Estimates from a network trained on simulations for possibly hypothetical materials.

[ML-r2SCAN meta-GGA] melt-quenched amorphous Fe0.55Ni0.11P0.34 (remark: a learned potential made the glass): density = 6.8 g/cm³
[ML-r2SCAN+rVV10 with HSE06 band edges] P63mc BeO(10-10) on Fd-3m MgRh2O4(100): valence offset (film less substrate) = -1.6 eV
[ML-r2SCAN meta-GGA] ordered CaIn0.5Al0.5F4 (P2/m, no. 10): static permittivity = 14
[ML-r2SCAN meta-GGA] Ti3MnNi6O13 (Cmmm), at 300 K: isotopically pure lattice thermal conductivity = 13 W/(m K)